Calculated results with some random noise added

Crystal	Space group	Case	Method	Remark	Result
beta-silicon nitride	-	nearest-neighbor C_Si–V_Si pair	approximate HSE06	C_Si–v_Si(-4) may not be converged; C_Si–v_Si can rearrange into a lower defect; v_Si(-4) may not be converged; v_Si can rearrange into a lower defect	binding energy of the complex for (C_Si-V_Si)^{4-} formed from C_Si^{0} + V_Si^{4-} (energy cost of separating the pair) 1.1 eV
monoclinic zirconium dioxide	P2_1/c, No. 14	nearest-neighbor Nb_Zr–F_i pair	approximate HSE06	Nb_Zr–F_i can rearrange into a lower defect; F_i can rearrange into a lower defect	binding energy of the complex for (Nb_Zr-F_i)^{-} formed from Nb_Zr^{0} + F_i^{-} (energy cost of separating the pair) -0.05 eV
ferroelectric orthorhombic hafnia	-	nearest-neighbor Ti_Hf–O_i pair	approximate HSE06	the host may rearrange around O_i(+2)	binding energy of the complex for (Ti_Hf-O_i)^{2+} formed from Ti_Hf^{0} + O_i^{2+} (energy cost of separating the pair) 0.93 eV
β-gallium(III) oxide	-	nearest-neighbor Be_Ga–Mg_Ga pair	approximate HSE06	-	binding energy of the complex for (Be_Ga-Mg_Ga)^{2-} formed from Be_Ga^{-} + Mg_Ga^{-} (energy cost of separating the pair) -0.55 eV
GaN (gallium nitride)	-	nearest-neighbor Al_Ga–Si_Ga pair	approximate HSE06	-	binding energy of the complex for (Al_Ga-Si_Ga)^{+} formed from Al_Ga^{0} + Si_Ga^{+} (energy cost of separating the pair) -0.03 eV
Si (silicon)	-	nearest-neighbor Al_Si–Ge_Si pair	approximate HSE06	-	binding energy of the complex for (Al_Si-Ge_Si)^{-} formed from Al_Si^{-} + Ge_Si^{0} (energy cost of separating the pair) 0.37 eV
zircon-type hafnium silicate	-	nearest-neighbor F_O–P_Si pair	approximate HSE06	some electrons of F_O–P_Si(-6) may be the host's own; F_O–P_Si(-6) may not be converged; the host may rearrange around F_O–P_Si(-6); the host may rearrange around F_O(-1); some electrons of P_Si(-5) may be the host's own; P_Si(-5) may not be converged	binding energy of the complex for n-type limit, EF = Ec (energy cost of separating the pair) 1.62 eV
ZnO (zinc oxide)	-	nearest-neighbor Al_Zn–Mg_Zn pair	approximate HSE06	-	binding energy of the complex for (Al_Zn-Mg_Zn)^{+} formed from Al_Zn^{+} + Mg_Zn^{0} (energy cost of separating the pair) 0.44 eV
theta-aluminum oxide	-	nearest-neighbor N_O–V_Al pair	approximate HSE06	N_O–v_Al(+4) may not be converged; N_O–v_Al can rearrange into a lower defect; the host may rearrange around v_Al(+1)	binding energy of the complex for (N_O-V_Al)^{4+} formed from N_O^{3+} + V_Al^{+} (energy cost of separating the pair) 6.41 eV
InGaZnO4	P2/m	N on O's site next to Sn on In's site, an ordered alloy	approximate HSE06	-	binding energy of the complex for (N_O-Sn_In)^{+} formed from N_O^{0} + Sn_In^{+} (energy cost of separating the pair) -0.58 eV
HfZrO4	Pc	F on O's site next to Si on Hf's site, an ordered alloy	approximate HSE06	-	binding energy of the complex for Fermi level at the host's own trapped hole's level (energy cost of separating the pair) 0.4 eV
α-quartz silica	P3_221, No. 154	nearest-neighbor Sn_Si–V_O pair	approximate HSE06	-	binding energy of the complex for neutral pair from neutral constituents (energy cost of separating the pair) 2.12 eV
3C-silicon carbide	-	nearest-neighbor B_C–B_C pair	approximate HSE06	-	binding energy of the complex for (B_C-B_C)^{-} formed from B_C^{-} + B_C^{0} (energy cost of separating the pair) 0.37 eV